Machine-learning estimates, not calculations

{"compound": "aluminum (100) on tantalum carbide (100)", "method": "ML-predicted r2SCAN+rVV10", "W_sep [J/m²]": 1.66}
{"compound": "scandium chloride (0001) on indium nitride (11-20)", "method": "ML-predicted r2SCAN+rVV10", "W_sep [J/m²]": 0.27}
{"compound": "cobalt(II) oxide (100) on calcium hydride chloride (001)", "method": "ML-predicted r2SCAN+rVV10", "W_sep [J/m²]": 0.42}
{"compound": "titanium (10-10) on platinum manganese (101)", "method": "ML-predicted r2SCAN+rVV10", "W_sep [J/m²]": 4.51}
{"compound": "tantalum digermanide (10-10) on V3B2 (110)", "method": "ML-predicted r2SCAN+rVV10", "W_sep [J/m²]": 4.28}
{"compound": "I4/mcm CoSn2(101) on F-43m SiC(110)", "method": "ML-predicted r2SCAN+rVV10", "remark": "this method failed a lab check: work of separation", "W_sep [J/m²]": 2.63}
{"compound": "orthorhombic perovskite barium titanate (100) on MgMoN2 (10-12)", "method": "ML-predicted r2SCAN+rVV10", "W_sep [J/m²]": 1.94}
{"compound": "YAg (100) on NdPt2 (110)", "method": "ML-predicted r2SCAN+rVV10", "W_sep [J/m²]": 3.56}
{"compound": "P63/m Nb3Se4(10-10) on Fm-3m TmN(100)", "method": "ML-predicted r2SCAN+rVV10", "remark": "this method failed a lab check: work of separation", "W_sep [J/m²]": 1.67}
{"compound": "P63/mmc TiSe(10-10) on P42/mnm MgF2(100)", "method": "ML-predicted r2SCAN+rVV10", "remark": "this method failed a lab check: work of separation", "W_sep [J/m²]": 0.2}
{"compound": "Ia-3 La2O3(110) on P-43m Cu3NbSe4(110)", "method": "ML-predicted r2SCAN+rVV10", "W_sep [J/m²]": 1.02}
{"compound": "copper (100) on HoMg (100)", "method": "ML-predicted r2SCAN+rVV10", "W_sep [J/m²]": 2.78}